Surrogate-model predictions

A nearest-neighbor pair of a Li_Al substitution and a Fe_Al substitution in α-Al2O3 was studied in ML-predicted HSE06 (remark: shallow levels aren't counted), where its thermodynamic -1/-2 level above the valence band equals 2.14 eV.

Within ML-estimated HSE06, a nearest-neighbor pair of an Al vacancy and As on the N site in w-AlN (remark: shallow levels aren't counted) is found to have an energy of the +3/+2 transition above the valence band top of 1.22 eV.

Within ML-HSE06, the Mn_i defect paired with a single K interstitial at nearest-neighbour distance in wurtzite GaN (space group P63mc) (remark: shallow levels aren't counted) is found to have a location of ε(+2/+1) above the valence band edge of 1.9 eV.

A vacancy of O next to interstitial Zr in HfZrO4 (space group Pc) (an ordered alloy) was studied in ML-predicted HSE06 (remark: shallow levels aren't counted), where its (+2/+1) level measured from the valence band maximum equals 4.21 eV.

Within ML-HSE06, one Li atom in an interstitial position adjacent to the Co interstitial in ferroelectric orthorhombic HfO2 (remark: shallow levels aren't counted) is found to have an energy of the +2/+1 transition above the valence band top of 4.23 eV.

Within estimated HSE06, Ta at a site normally held by Si in the first coordination shell of the S-on-N substitution in beta-Si3N4 (remark: shallow levels aren't counted) is found to have a +2/+1 level relative to the VBM of 2.68 eV.

The S-on-As substitution next to a single Fe interstitial in zinc-blende AlAs (space group F-43m) was studied in surrogate HSE06 (remark: shallow levels aren't counted), where its transition level above valence band (+2/+1) equals 0.51 eV.

In on Ga's site next to interstitial Ni in β-Ga2O3 was studied in surrogate HSE06 (remark: shallow levels aren't counted), where its transition level for +1/0 relative to the VBM equals 3.22 eV.

The nearest-neighbour configuration of Te at a site normally held by O and an extra F atom between lattice sites in m-ZrO2 was studied in ML-HSE06 (remark: shallow levels aren't counted), where its +6/+5 level relative to the VBM equals 0.15 eV.

The Te_C substitutional defect in the first coordination shell of the Ni_i defect in 4H-SiC was studied in estimated HSE06 (remark: shallow levels aren't counted), where its ε(+2/+1) above the valence band maximum equals 1.89 eV.

The first-neighbour pair formed by Ag substituting for Zn and substitutional Al on the Zn site in zinc-blende ZnTe was studied in ML-estimated HSE06 (remark: shallow levels aren't counted), where its transition level for +1/0 relative to the VBM equals 0.01 eV.

Within estimated HSE06, the nearest-neighbour configuration of the Hf_Ga substitutional defect and one Li atom in place of a host In atom in InGaZnO4 (space group P2/m) (an ordered alloy) (remark: shallow levels aren't counted) is found to have a 0/-1 level relative to the VBM of 0.77 eV.

Within surrogate HSE06, a vacancy on the Si sublattice next to the Sn_Si substitutional defect in α-quartz SiO2 (space group P3221) (remark: shallow levels aren't counted) is found to have a transition level above valence band (-1/-2) of 4.95 eV.

The S-on-Ge substitution paired with the Be_i defect at nearest-neighbour distance in germanium was studied in ML-estimated HSE06 (remark: shallow levels aren't counted), where its +2/0 level, VBM-referenced equals 0.35 eV.

An interstitial Co atom and Nb on the B sublattice on neighbouring sites in zinc-blende BN was studied in ML-HSE06 (remark: shallow levels aren't counted), where its +4/+3 level relative to the VBM equals 0.84 eV.

B on In's site next to a vacancy of P in zinc-blende InP (space group F-43m) was studied in estimated HSE06 (remark: shallow levels aren't counted), where its transition level for +1/0 relative to the VBM equals 1.27 eV.